Surrogate-model predictions

At the ML-estimated HSE06 level, the 1NN complex of the Zn-on-Y substitution with Zr on the Y sublattice in cubic Y2O3 [Ia-3] shows a binding energy (positive if they attract) (Zn_Y(-1) + Zr_Y(+1) → Zn_Y–Zr_Y(0)) of 0.49 eV.
At the ML-estimated HSE06 hybrid DFT level, a defect pair of vanadium in an interstitial position and substitutional Hf on the Zr site in monoclinic zirconium(IV) oxide shows an E_bind (> 0 is attractive) for Hf_Zr (q = 0) + vanadiumᵢ (q = +3) -> (Hf_Zr–vanadiumᵢ) (q = +3) of 0.07 eV.
According to ML-HSE06, the Se_Si-Na_i pair in silicon has a neutral binding energy of 0.57 eV.
According to ML-estimated HSE06, the O_i-Si_i pair in SiGe, ordered as zinc blende (the real alloy is random) has a binding energy evaluated at the valence band's top of 0.96 eV.
According to ML-HSE06, Ge on the Mo site next to a Li_i interstitial in 2H-MoS2 has a binding energy of the 0 complex of 0.55 eV.
At the ML-predicted HSE06 level, the first-neighbour pair formed by a single K interstitial and Na at a site normally held by Al in α-Al2O3 shows a complex binding energy, Na_Al(+1) + K_i(+1) → Na_Al–K_i(+2) of 0.4 eV.
According to ML-estimated HSE06, nitrogen replacing an oxygen atom beside substitutional carbon on the oxygen sublattice in β-Ga2O3 has a binding energy (positive if they attract) (C_O(+3) + N_O(0) → C_O–N_O(+3)) of 3.25 eV.
At the ML-estimated HSE06 level, K on Hf's site next to Sr on Hf's site in hafnon, HfSiO4 shows a binding energy for K_Hf(0) + Sr_Hf(0) → K_Hf–Sr_Hf(0) of 1.06 eV.